Values estimated by a neural network for real and hypothetical materials (not first-principles results):

We ran ML-r2SCAN with HSE06's shift on melt-quenched amorphous Ge21Si16.5O37.5N25 (remark: a learned potential made the glass; this method failed a lab check) and found that its estimated Tauc gap is 3.95 eV.
When melt-quenched amorphous Si28.2Ba12.6O39.7N19.5 is calculated with ML-r2SCAN with HSE06's shift (remark: a learned potential made the glass; this method failed a lab check), the estimated Tauc gap is 4.82 eV.
We ran ML-r2SCAN with HSE06's shift on melt-quenched amorphous tellurium-sulfur (18 at.% Te and 82 at.% S) (remark: a learned potential made the glass; this method failed a lab check) and found that its estimated Tauc gap is 1.53 eV.
We ran ML-r2SCAN with HSE06's shift on amorphous Si39Se38Fe23 (remark: a learned potential made the glass; this method failed a lab check) and found that its estimated Tauc gap is 1.98 eV.
We ran ML-r2SCAN with HSE06's shift on melt-quenched amorphous Si-Y-O (cation ratio Si:Y = 56:44) (remark: a learned potential made the glass; this method failed a lab check) and found that its estimated Tauc gap is 6.38 eV.
When melt-quenched amorphous germanium-antimony-selenium (65 at.% Ge, 10 at.% Sb and 25 at.% Se) is calculated with ML-r2SCAN with HSE06's shift (remark: a learned potential made the glass; this method failed a lab check), the estimated Tauc gap is 0.41 eV.
We ran ML-r2SCAN with HSE06's shift on amorphous Si46Y46Mg8 oxide (remark: a learned potential made the glass; this method failed a lab check) and found that its estimated Tauc gap is 6.24 eV.
When melt-quenched amorphous Si-B-Na-Al-O (cation ratio Si:B:Na:Al = 50:33:11:6) is calculated with ML-r2SCAN with HSE06's shift (remark: a learned potential made the glass; this method failed a lab check), the estimated Tauc gap is 7.40 eV.
When amorphous Ti66Al34 oxynitride with 19% N is calculated with ML-r2SCAN with HSE06's shift (remark: a learned potential made the glass; this method failed a lab check), the estimated Tauc gap is 3.52 eV.
When amorphous La52Hf34Si14 oxynitride with 47% N is calculated with ML-r2SCAN with HSE06's shift (remark: a learned potential made the glass; this method failed a lab check), the estimated Tauc gap is 3.30 eV.
We ran ML-r2SCAN with HSE06's shift on melt-quenched amorphous Si-Mg-Al-O (cation ratio Si:Mg:Al = 50:33:17) (remark: a learned potential made the glass; this method failed a lab check) and found that its estimated Tauc gap is 6.03 eV.
When melt-quenched amorphous antimony-tellurium-selenium-sulfur (39 at.% Sb, 29 at.% Te, 28 at.% Se and 4 at.% S) is calculated with ML-r2SCAN with HSE06's shift (remark: a learned potential made the glass; this method failed a lab check), the estimated Tauc gap is 0.98 eV.